{"formula": "KCd5Si2Au11", "sg": "Cm, No. 8", "xc": "ML-r2SCAN, quasi-harmonic to first order", "mean linear thermal expansion coefficient at 300 K from r2SCAN [ppm/°C]": 18.5}
{"formula": "CdZrN2", "sg": "I-42d, No. 122", "case": "(001) surface plane", "xc": "ML-r2SCAN meta-GGA", "surface formation energy [J/m²]": 1.95}